Approximate values from a learned model for materials that may not exist (not first-principles results).

ML-r2SCAN+rVV10 gives C3H6SiI2NS2 (C2/c) a hole mass of 3.6 m_e. ML-DFT (r2SCAN) predicts that ordered RaHf$_{0.125}$Ti$_{0.875}$O$_{3}$ (I4/mmm, no. 139) has a shear modulus of 80 GPa. ML-HSE06 with spin–orbit coupling gives GaAs$_{1-x}$Sb$_{x}$ (x = 0.5625)/Si$_{1-x}$Sn$_{x}$ (x = 0.125), coherently strained to (001)-oriented Si (remark: this method failed a lab check) an electron barrier from the first layer into the second of -0.41 eV. an ML model of a dielectric-dependent hybrid with spin–orbit coupling predicts that LaAl$_{x}$Sc$_{1-x}$O$_{3}$ (x = 0.75)/BaSnO$_{3}$, coherently strained to (001)-oriented KTaO$_{3}$ (remark: this method failed a lab check) has a hole barrier from the first layer into the second of 0.64 eV. ML-DFT (r2SCAN) gives the (211) surface of GdAl (Pm-3m) a surface energy of 1.22 J/m². ML-r2SCAN with HSE06 band edges gives the interface between PtSn$_{2}$ and Si (111) (remark: this method failed a lab check) an electron barrier of 0.73 eV. ML-r2SCAN+rVV10 predicts that Ti$_{33}$Sb$_{15}$Se$_{23}$S$_{29}$ glass (remark: a learned potential made the glass) has a formation energy of -0.92 eV/atom. ML-DFT (r2SCAN) gives the interface between Re$_{3}$B and H-terminated diamond (001) an interface energy of 3.34 J/m². ML-DFT (r2SCAN) gives C solute in Ni at 400 K a free energy of segregation to grain boundaries of -0.82 eV. ML-DFT (r2SCAN) gives BePbN$_{2}$ (P2$_{1}$2$_{1}$2$_{1}$, no. 19) a predicted band gap of 0.52 eV. ML-r2SCAN+rVV10 predicts that Th$_{5}$Bi$_{4}$Sb$_{6}$ (P4/nmm, no. 129) has a formation energy of -0.85 eV per atom. ML-hybrid DFT (HSE06) predicts that a vacant Na site (Va$_{Na}$) in NaAu(IO$_{3}$)$_{4}$ (P1, no. 1) (remark: further charges may be stable) has a transition level above valence band (0/-1) of 0.64 eV. ML-r2SCAN+rVV10 with HSE06 band edges predicts that the SrSnO$_{3}$ (001) (Pnma)/Na$_{2}$S$_{5}$ (001) (Pnma) interface has a valence offset (film less substrate) of -1.72 eV. ML-HSE06 with spin–orbit coupling predicts that Ge0.90625Sn0.09375/Si0.28125Ge0.71875 on Ge(001) (remark: this method failed a lab check) has a hole barrier from the first layer into the second of 0.37 eV. ML-DFT (r2SCAN) predicts that NMgSc$_{2}$O$_{6}$ (P1, no. 1) has an electron effective mass of 13.8 electron masses. ML-hybrid DFT (HSE06) gives LISe(1 1 1) (Fd$\bar{3}$m, no. 227) (from the bulk band edges) an ionization energy of 5.52 eV. ML-RPBE gives SrSiN$_{2}$(0 1 0) (Cmce, no. 64) an adsorption energy of CO by RPBE of -0.52 eV. ML-DFT (r2SCAN) gives the (001) surface of Na4UO2(PO4)2 (P42/nmc) an ionization energy of 5.72 eV. ML-r2SCAN+rVV10 with HSE06 band edges predicts that Cu (111) in contact with CaF$_{2}$ (110) has an electron barrier of 4.63 eV. ML-DFT (r2SCAN) predicts that Sc$_{2}$Ga$_{2}$In(1 0 2) (Pm, no. 6) has a work function of 4.06 eV. ML-r2SCAN+rVV10 gives Li4HfTe4 (I-42m) (at 300 K) an isotopically pure lattice thermal conductivity of 1.52 W/(m K). ML-r2SCAN+rVV10 predicts that Cs$_{2}$K$_{2}$MgIn$_{2}$As$_{4}$ (Pban, no. 50) has a shear modulus of 12.1 GPa. ML-r2SCAN+rVV10 gives a bilayer of TaTe$_{2}$Cl$_{2}$ (remark: this method failed a lab check) a work of separation of 0.250 J/m². ML-r2SCAN+rVV10 predicts that Cu$_{6}$NiGeS$_{6}$O$_{2}$ (P3, no. 143) has a shear modulus of 28.2 GPa. ML-r2SCAN+rVV10 gives TbNiSb (110) (F$\bar{4}$3m)/HfSe$_{2}$ (0001) (P$\bar{3}$m1) (remark: this method failed a lab check) a work of separation of 0.83 J/m². ML-r2SCAN+rVV10 predicts that (TeO$_{2}$)$_{0.67}$(ZrO$_{2}$)$_{0.14}$(SiO$_{2}$)$_{0.12}$(ZnO)$_{0.07}$ glass (remark: a learned potential made the glass) has a density of 5.11 g/cm³. ML-r2SCAN+D4 predicts that La2WC2 (P42/mnm) has a bulk modulus of 120 GPa. ML-DFT (r2SCAN) predicts that amorphous Zr20Cu39Fe41 (remark: a learned potential made the glass; the modulus is about 15% above a fully relaxed glass's) has a Young's modulus of 104 GPa. ML-HSE06 on a learned potential's paths gives Li diffusion via vacancies in Li$_{2}$SiS$_{3}$ (Cc, no. 9) (ion charge: 1, path: the easiest) a migration barrier of 0.38 eV. ML-DFT (r2SCAN) predicts that Ra$_{3}$SiO$_{4}$(2 1 1) (I2$_{1}$2$_{1}$2$_{1}$, no. 24) has a surface energy of 0.43 J/m². ML-GW (G₀W₀@r2SCAN) predicts that NaRhAu2Se2S2 (Ama2) has a predicted band gap of 1.31 eV. ML-HSE06 with spin–orbit coupling gives InAs/Al$_{x}$Ga$_{1-x}$Sb (x = 0.1875), coherently strained to (001)-oriented Hg$_{0.625}$Mg$_{0.375}$Se (remark: this method failed a lab check) a hole barrier from the first layer into the second of -0.54 eV.